- amorphous Si67Zr17Hf16 oxide: ML-r2SCAN with HSE06's shift (remark: a learned potential made the glass; this method failed a lab check) estimated E$_{Tauc}$ 5.90 eV
- amorphous Ta$_{0.76}$B$_{0.24}$O$_{2.26}$: ML-r2SCAN with HSE06's shift (remark: a learned potential made the glass; this method failed a lab check) estimated E$_{Tauc}$ 4.76 eV
- amorphous Te$_{0.33}$Ga$_{0.33}$S$_{0.28}$Sb$_{0.06}$: ML-r2SCAN with HSE06's shift (remark: a learned potential made the glass; this method failed a lab check) estimated E$_{Tauc}$ 1.10 eV
- amorphous SnInZnO$_{x}$ (Sn:In:Zn = 54:39:7): ML-r2SCAN with HSE06's shift (remark: a learned potential made the glass; this method failed a lab check) estimated E$_{Tauc}$ 2.10 eV
- amorphous hafnium niobium oxynitride (Hf$_{0.86}$Nb$_{0.14}$O$_{0.828}$N$_{0.828}$): ML-r2SCAN with HSE06's shift (remark: a learned potential made the glass; this method failed a lab check) estimated E$_{Tauc}$ 3.01 eV
- amorphous Ni95Ti5 oxide: ML-r2SCAN with HSE06's shift (remark: a learned potential made the glass; this method failed a lab check) estimated E$_{Tauc}$ 3.90 eV
- amorphous Ta$_{0.84}$Nb$_{0.09}$Hf$_{0.07}$O$_{2.46}$: ML-r2SCAN with HSE06's shift (remark: a learned potential made the glass; this method failed a lab check) estimated E$_{Tauc}$ 4.55 eV
- amorphous Zr$_{0.43}$Y$_{0.27}$Si$_{0.16}$B$_{0.14}$O$_{1.79}$: ML-r2SCAN with HSE06's shift (remark: a learned potential made the glass; this method failed a lab check) estimated E$_{Tauc}$ 5.41 eV